ML estimates (not calculations).

crystal & symmetry & method & predicted band gap E_g [eV] \\
\hline
tetragonal CsFeTe2 & I-4m2 & ML-hybrid DFT (HSE06) & 1.23 \\
trigonal Ga2O9Zn6 & P-31m & ML-G0W0 with spin-orbit coupling & 3.28 \\
tetragonal In3La2 & P4/mbm & ML-hybrid DFT (HSE06) & 0.00 \\
tetragonal PdPt2Sc & P4/mmm & ML-hybrid DFT (HSE06) & 0.00 \\